# Properties predicted by machine learning for possibly hypothetical materials (not calculations)

| crystal | space group | case | functional | remark | VBM depth below vacuum [eV] |
|---|---|---|---|---|---|
| La₃ThO₆I | C2/m, monoclinic | (100) surface plane | ML-r²SCAN | - | 6.27 |
| InNbO₄ | P2₁/c, monoclinic | (010) surface plane | ML-r2SCAN+U | - | 7.45 |
| Ga₂O₃ | R3̄, rhombohedral | (0001) surface plane | ML-r²SCAN | - | 7.06 |
| BaNiRe₂O₆ | Fm3̄m, cubic | (110) surface plane | ML-r²SCAN | - | 4.15 |
| ZnMg4Se5 | P21 | (110) surface | ML-r2SCAN+rVV10 | - | 6.50 |
| TbCrMo₅S₈ | P1, triclinic | (111) surface plane | ML-r²SCAN | 4f levels left out | 4.90 |
| MgGaHfN₃ | C222₁, orthorhombic | (310) surface plane | ML-r2SCAN+rVV10 | - | 4.61 |
| LiYMgB2N4 | P2/m | (30-2) surface | ML-r²SCAN | - | 4.25 |
| Sr3Sn2GeTe6 | P-3m1 | (01-14) surface | ML-r2SCAN+rVV10 | - | 4.22 |
| Ba2Er2Mo2S2O7 | P31c | (10-10) surface | ML-r²SCAN | 4f levels left out | 3.44 |
| As₂SeO₂ | C2/m, monoclinic | (100) surface plane | ML-r2SCAN+rVV10 | - | 5.54 |
| CsK₂Cd₂Cl₇ | I4/mmm, tetragonal | (103) surface plane | ML-r²SCAN | - | 6.75 |
| Na2Ba3Sr3Zn2B6N12 | R-3m | (01-12) surface | ML-r²SCAN | - | 2.90 |
| TlSbSe₂ | P2₁/c, monoclinic | (001) surface plane | ML-r2SCAN+rVV10 | - | 4.94 |
| Li₂MgO₂ | Ibam, orthorhombic | (121) surface plane | ML-r²SCAN | - | 4.29 |
| HgBe4Se5 | Cmc21 | (530) surface | ML-r2SCAN+rVV10 | - | 6.08 |
| CaScAsO₅ | P2₁/c, monoclinic | (102̄) surface plane | ML-r²SCAN | - | 6.62 |
| Ca₃Si₂O₇ | Ima2, orthorhombic | (010) surface plane | ML-r²SCAN | - | 5.80 |
| Ca₃H₅Cl | Cmcm, orthorhombic | (131) surface plane | ML-r²SCAN | - | 4.45 |
| LiPaCl₅ | C2/c, monoclinic | (010) surface plane | ML-r2SCAN+rVV10 | - | 5.31 |
| C₆H₉N₅O₄ | P1̄, triclinic | (110) surface plane | ML-r²SCAN | - | 6.20 |
| ZnGeAs₂ | I4̄2d, tetragonal | (110) surface plane | ML-r²SCAN | - | 5.17 |
| SrGa₂Te₄ | Cccm, orthorhombic | (101) surface plane | ML-r2SCAN+rVV10 | - | 5.58 |
| KNaCd₃O₄ | P2₁, monoclinic | (201̄) surface plane | ML-r2SCAN+U | - | 4.24 |